Estimated by a model fitted to DFT

We ran ML-estimated r²SCAN+rVV10 on the Si(110)/SnWO4(010) interface and found that its separation work is 1.08 J/m².
When the HfSi(210)/Zn(0001) interface is calculated with ML-estimated r²SCAN+rVV10, the separation work is 1.83 J/m².
We ran ML-estimated r²SCAN+rVV10 on the Hf3Ge(100)/LaMg3(100) interface and found that its separation work is 2.5 J/m².
We ran ML-estimated r²SCAN+rVV10 on the Rb2CaH4(001)/hexagonal BN(0001) interface and found that its separation work is 0.25 J/m².
When the CuAu(101)–Ti-terminated Ti3SiC2(0001) interface is calculated with ML-estimated r²SCAN+rVV10 (remark: this method has passed no lab check, and failed one on pairs that react), the ideal work of separation (W_sep) is 3.99 J/m².
We ran ML-estimated r²SCAN+rVV10 on P63/mmc BaAgP(0001) on P42/n Ag4SiO4(101) and found that its separation work is 2.17 J/m².
When the BiGaO3(100)/Si2N2O(110) interface is calculated with ML-estimated r²SCAN+rVV10, the separation work is 2.51 J/m².
When the Cu2CdSiTe4(110)/tetragonal GeO2(100) interface is calculated with ML-estimated r²SCAN+rVV10, the separation work is 0.42 J/m².